Predictions of a model fitted to DFT (not calculations)

- Tm4O7BCl (space group No. 166): ML-DFT-HSE06 (remark: 4f levels left out) estimated E_gap 6.19 eV
- amorphous C62Ti29Te9 oxide: ML-r2SCAN with HSE06's shift (remark: a learned potential made the glass; this method failed a lab check) estimated Tauc-plot optical bandgap 4.05 eV